Estimated by a model fitted to DFT

formula, theory, remark, work of separation [J/m²]
Pmmn Cu3Al(001) on Pm-3m MgPd(100), ML-predicted r2SCAN+rVV10, -, 3.1
cubic Ca(110)/bcc Cr(100) interface, ML-predicted r2SCAN+rVV10, -, 1.6
cubic RbBr(100)/trigonal SrZn₂P₂(0001) interface, ML-predicted r2SCAN+rVV10, -, 0.4
trigonal BaMg₂Sb₂(0001)/half-Heusler LiAlGe(110) interface, ML-predicted r2SCAN+rVV10, -, 0.9
cubic HfRu(111)/cubic CaS(100) interface, ML-predicted r2SCAN+rVV10, this method failed a lab check: work of separation, 1.7
hexagonal Hf(101̄1)/hexagonal MoS₂(0001) interface, ML-predicted r2SCAN+rVV10, this method failed a lab check: work of separation, 2.6
orthorhombic Ni₃B(010)/CrB-type NiB(111) interface, ML-predicted r2SCAN+rVV10, -, 4.8
Al-terminated Ti₂AlC(0001)–Sr(001) interface, ML-predicted r2SCAN+rVV10, "this method has passed no lab check, and failed one on pairs that react", 1.2
R-3m CdCl2(0001) on Fdd2 Au2O3(010), ML-predicted r2SCAN+rVV10, -, 0.7
hexagonal SrCuAs(101̄0)/cubic CdS(110) interface, ML-predicted r2SCAN+rVV10, -, 0.9
tetragonal NbP(101)/C15 NdMg₂(110) interface, ML-predicted r2SCAN+rVV10, -, 2.9
I4/mmm MoSi2(101) on F-43m GaSb(110), ML-predicted r2SCAN+rVV10, this method failed a lab check: work of separation, 1.5
rhombohedral RhF₃(011̄2)/orthorhombic Ca₂Ga₂O₅(010) interface, ML-predicted r2SCAN+rVV10, -, 2.2
α-V₂C(010)/tetragonal Co₂B(101) interface, ML-predicted r2SCAN+rVV10, -, 5
trigonal Ta₂C(0001)/orthorhombic GdAlO₃(110) interface, ML-predicted r2SCAN+rVV10, this method failed a lab check: work of separation, 2.1
Cd(0001) on TiSi(001) (FeB structure), ML-predicted r2SCAN+rVV10, "this method has passed no lab check, and failed one on pairs that react", 1.6
tetragonal InGaAs₂(001) [zincblende (100)]/cubic CuI(100) interface, ML-predicted r2SCAN+rVV10, -, 1.1
fcc Co(111)/tetragonal CaHI(001) interface, ML-predicted r2SCAN+rVV10, this method failed a lab check: work of separation, 0.3
hexagonal ScB₂(0001)/monoclinic Pt₃Si(111̄) interface, ML-predicted r2SCAN+rVV10, -, 5
Pnnm CrB4(101) on P63/mmc Ti(10-11), ML-predicted r2SCAN+rVV10, -, 5.3
P63/mmc Re(0001) on Fddd TiSi2(001), ML-predicted r2SCAN+rVV10, -, 5.4
cubic YMg(100)/orthorhombic FeAl₃Si₂(001) interface, ML-predicted r2SCAN+rVV10, -, 2.8
tetragonal BaTiO₃(110)/monoclinic Ga₂Se₃(010) interface, ML-predicted r2SCAN+rVV10, -, 1.1
WSi₂(001)–Li(110) interface, ML-predicted r2SCAN+rVV10, "this method has passed no lab check, and failed one on pairs that react", 2.4